Learned estimates of DFT results for materials that may not exist.

Formula, Symmetry, System, Functional, Remark, Result
monoclinic strontium molybdenum oxide Sr3MoO6, "C2/m, #12", -, ML-HSE, -, reflectance below the gap 0.11
monoclinic Sr2RuBi3 intermetallic, "P21/c, #14", -, ML-r²SCAN, -, resistivity times mean free path along worst axis 75 ×10⁻¹⁶ Ω m²
Sr3Si4Mn4, Immm, -, ML-r²SCAN, -, hydrostatic bulk modulus 58 GPa
tetragonal CoRh2Ir intermetallic, "I-4m2, #119", -, ML-r²SCAN, -, states at Fermi level with spin-orbit coupling 1.0 per eV per atom
amorphous Ti79Sr21 oxide, -, -, ML-r2SCAN+rVV10, a learned potential made the glass, mean bond length 2.12 Å
amorphous Zr27.6Li4.2P3.1O65.1, -, -, ML-r2SCAN+rVV10, a learned potential made the glass, mean coordination of the cations 6.0
Si16H28F6MgN4, P-1, -, ML-r2SCAN+rVV10, -, minimum lattice thermal conductivity 0.8 W/(m K)
triclinic lanthanum rhodium technetium antimonide La2Rh3TcSb4, "P1, #1", -, ML-r²SCAN, -, absorption of a small sphere in water (400 to 700 nm) 16 μm²/μm³
monoclinic barium tungsten sulfide Ba3W2S9, "C2/c, #15", -, "ML-r2SCANh, of the electrons alone, at long wavelengths", -, refractive index 2.4
monoclinic PrNpAl8In8Cu8, "Cc, #9", -, ML-r²SCAN, -, transverse sound speed 2.6 km/s
triclinic Er2Zn(SO4)2(TeO3)2, "P-1, #2", evaluated at temperature T = 300 K, ML-r²SCAN, -, heat capacity weighted anharmonic linewidth percent of frequency 3.3
tetragonal europium iridium germanide EuIrGe3, "I4mm, #107", -, ML-r2SCAN+U, -, Curie Weiss temperature -19 K
triclinic bismuth manganese palladium oxide Bi2MnPd3O8, "P-1, #2", -, ML-r2SCAN+U, -, universal anisotropy index 0.7
Ta10Al6V, P-31m, -, ML-r²SCAN, -, interband ε2 (1.25 eV) 32
MgAsS3, P21/c, -, ML-r2SCAN + spin-orbit coupling, -, conduction spin splitting 0 meV
orthorhombic calcium copper selenide Ca5Cu2Se6, "Pbam, #55", -, ML-r2SCAN+rVV10 shifted to the HSE06 gap, -, refractive index at 589 nm (along c) 2.7